Surrogate-model predictions

Formula  Functional  Ideal work of separation [J/m^2]
ZrRu(110) (Pm-3m) on a tin(100) (I4$_{1}$/amd) substrate  ML-estimated r2SCAN+rVV10  2.61